- LiHoSe2 (P-4m2, #115), Li_i defect: ML-DD-RSH-CAM (remark: further charges may be stable; 4f levels left out) trap level E_t − E_v (1+/0) 2.9 eV
- RhSbSe (P213), interstitial H: ML-DD-RSH-CAM (remark: further charges may be stable) trap level E_t − E_v (1+/0) 1.0 eV
- SrCa3Se12 (P-3c1, #165), Sc_Se defect: ML-r²SCAN+rVV10 with HSE06 band edges (remark: further charges may be stable) trap level E_t − E_v (1+/0) 0.8 eV
- Ruddlesden-Popper Ca3Ti2O7, vanadium substitutional on Ti: ML-HSE06 (remark: further charges may be stable) trap level E_t − E_v (1+/0) 2.3 eV
- CaGeSiO5 (C2/c, #15), As_Ge defect: ML-HSE06 (remark: further charges may be stable) trap level E_t − E_v (1+/0) 4.3 eV
- NaLi2TaO4 (I-42m, #121), V_O defect: ML-DD-RSH-CAM (remark: further charges may be stable) trap level E_t − E_v (1+/0) 5.2 eV
- C6H4CsNO3 (P21/c, #14), V_C defect: ML-DD-RSH-CAM (remark: further charges may be stable) trap level E_t − E_v (1+/0) 1.9 eV
- ZnInGaSe4 (I-4, #82), Ce_Ga defect: ML-HSE06 (remark: further charges may be stable) trap level E_t − E_v (1+/0) 0.8 eV
- TlGaP2 (R3m, #160), P_Ga defect: ML-HSE06 (remark: further charges may be stable) trap level E_t − E_v (1+/0) 0.5 eV
- alpha-lithium oxide, vanadium substitutional on Li: ML-r²SCAN with HSE06 band edges (remark: further charges may be stable) trap level E_t − E_v (1+/0) 4.9 eV
- Ba2Sb2O7 (Imma), interstitial H: ML-DD-RSH-CAM (remark: further charges may be stable) trap level E_t − E_v (1+/0) 4.2 eV
- Ba2MnRuO6 (R-3m), O on Ba's site: ML-HSE06 (remark: further charges may be stable) trap level E_t − E_v (1+/0) 0.4 eV
- KSmS2 (R-3m), Fe on Sm's site: ML-HSE06 (remark: further charges may be stable; 4f levels left out) trap level E_t − E_v (1+/0) 0.1 eV
- BiIrS (P213), C on S's site: ML-r²SCAN with HSE06 band edges (remark: further charges may be stable) trap level E_t − E_v (1+/0) 0.5 eV
- Y4C7 (P21/c, #14), N_C defect: ML-r²SCAN with HSE06 band edges (remark: further charges may be stable) trap level E_t − E_v (1+/0) 0.8 eV
- La3AlO6 (Cmc21, #36), La_i defect: ML-r²SCAN with HSE06 band edges (remark: further charges may be stable) trap level E_t − E_v (1+/0) 4.9 eV